Ba2Ge2As3P (space group C2) / ML-r²SCAN / F$_{vib}$ including zero-point energy at 200 K -3 meV per atom
Rh$_2$NiSb$_3$ (space group R$\bar{3}$c) / ML-r²SCAN / lowest plasmon energy 18 eV
a-CaSiH (atomic ratio Ca:Si:H = 31:55:14, density 2.258 g/cm³) / ML-r²SCAN+rVV10 (remark: a learned potential made the glass; the potential biases the coordination) / average coordination number 5
Ba3Ag2S4 (space group C2/m) / ML-r²SCAN+rVV10 and r²SCAN / E$_b$ (electron polaron) 41 meV
Ir$_3$MgB (space group R$\bar{3}$m) / ML-r²SCAN / light transmittance τ$_v$ of a 10 nm layer 21 %
Na7In3O8 (space group P-1) / ML-r²SCAN / splitting between the lowest and second-lowest conduction bands 2.4 eV
AgPdFe$_2$ (space group R$\bar{3}$m) / ML-r²SCAN / DOS(E$_F$) 0.61 per eV per atom
ScAl₄ZnTePd₄ (space group #5) / ML-r²SCAN / minimum unscreened plasma energy over polarizations 2.9 eV
Ga$_3$AuSr (space group I4mm) / ML-r²SCAN / square root of the mean-square Fermi velocity 9 ×10⁵ m/s
FeGaBaO$_4$ (space group C2) / ML-r²SCAN / highest longitudinal-optic (LO) polar mode frequency 780 1/cm
Zn$_2$MoV (space group P4/mmm) / ML-r²SCAN / degree of spin polarisation at the Fermi energy 3 %
NaBSe$_2$ (space group R$\bar{3}$m), T/K = 300 / ML-r²SCAN+rVV10 / lattice thermal diffusivity 0.5 mm²/s